Estimated by a model fitted to DFT

[surrogate r2SCAN+rVV10] hexagonal Cr2AlC(0001)/hexagonal CdSe(0001)A stack (remark: this method failed a lab check: work of separation): work of separation = 2.37 J/m2
[surrogate r2SCAN+rVV10] film of Ti(0001) on YB-terminated aluminium diboride-structured YB2(11−21) (remark: this method has passed no lab check, and failed one on pairs that react): work of separation = 4 J/m2
[surrogate r2SCAN+rVV10] bcc Nb(110)/monoclinic LuTaO4(010) stack (remark: this method failed a lab check: work of separation): work of separation = 1.55 J/m2
[surrogate r2SCAN+rVV10] hexagonal ZrB2(10-11)/L10 NbIr(101) stack: work of separation = 4.42 J/m2